Estimates only: a machine-learned model predicted what each named method would give, and no value below is a calculation or measurement. Some random noise has been added.

Method: ML-estimated r2SCAN; property: bulk-to-interface transfer energy (dopant energy at the best interface site minus that in the semiconductor); structure: K (bcc) on Si(111) with interstitial S at the interface (remark: an idealized interface); value: -5.58 eV.
As for substitutional C at the junction of Nb3Sn and Si(110) (remark: an idealized interface), the energy of segregation (dopant at the optimal interface site minus dopant in the semiconductor) with ML-estimated r2SCAN comes out at about -1.1 eV.
This section concerns Se on a host lattice site at the interface that Si(001) forms with amorphous Ta0.7Ga0.3O2.2 (remark: an idealized interface; a learned potential made the glass), whose best-site segregation energy in ML-estimated r2SCAN is -1.0 eV.
The entry for a single Cl interstitial at the interface that Ge(111) forms with La (fcc) (remark: an idealized interface) records the ML-estimated r2SCAN segregation energy (final minus initial energy as the dopant leaves the semiconductor interior for the best interface site) as -5.25 eV.
Here the segregation energy per dopant atom for substitutional Bi on the Si site at the SiGe(001) face beneath a layer of ScSi (CrB type) (remark: an idealized interface) is given by ML-estimated r2SCAN as -1.1 eV.
With the ML-estimated r2SCAN functional, the interface segregation energy (lowest-energy interface site minus semiconductor bulk site) for one Al atom in place of a host Si atom in the interfacial region of Nb (bcc)/Si(001) (remark: an idealized interface) works out to -1.14 eV.
Question: For interstitial Mn at the interface that Si(001) forms with amorphous Hf0.6Mg0.4O1.6 (remark: an idealized interface; a learned potential made the glass), what is the segregation energy per dopant atom in ML-estimated r2SCAN? Answer: 0.3 eV.
For one Pt atom in an interstitial position at the interface between CoSi and Si(110) (remark: an idealized interface), the ML-estimated r2SCAN segregation energy (negative when the best interface site is more stable than a site inside the semiconductor) is -2.3 eV.
Checked the ML-estimated r2SCAN best-site segregation energy (interface minus semiconductor interior) for a single P atom replacing Si at the interface of Nb3In (relaxed from COD 1538629) on Si(111) (remark: an idealized interface) and got about -1.11 eV.
The interfacial dopant segregation energy for the Sc/SiGe(001) interface with a single Mg atom replacing Si (remark: an idealized interface), according to ML-estimated r2SCAN, is -1.5 eV.
For the Fe interstitial at the interface of Si(111) with an overlayer of Mo3Ge (A15) (remark: an idealized interface), ML-estimated r2SCAN gives the segregation energy per dopant atom as -2.6 eV.
The ML-estimated r2SCAN functional places the bulk-to-interface segregation energy for interstitial C at the plane of contact between NiGe and Si(110) (remark: an idealized interface) at -1.85 eV.
With ML-estimated r2SCAN, the segregation energy (dopant energy at the best interface site minus that inside the semiconductor) for interstitial Zn at the interface of SiGe(110) with an overlayer of YSi (remark: an idealized interface) is -1.27 eV.
With the ML-estimated r2SCAN functional, the interface segregation energy (lowest-energy interface site minus semiconductor bulk site) for a substitutional Be atom at an interface site in the Ti3Au/Si(001) stack (remark: an idealized interface) works out to -2.00 eV.
ML-estimated r2SCAN puts the dopant segregation energy for the Ta2AlC/Si(111) interface with the Zn_i defect (remark: an idealized interface) at -1.1 eV.
Q: What is the ML-estimated r2SCAN dopant segregation energy for As at a site normally held by Si at the interface of Si(001) with an overlayer of HfGe (remark: an idealized interface)? A: -0.9 eV.
Based on ML-estimated r2SCAN, the segregation energy (negative when the best interface site is more stable than a site inside the semiconductor) for an interstitial Cu atom at the Ge(110) face beneath a layer of C49-TiSi2 (C49) (remark: an idealized interface) is estimated at -1.6 eV.
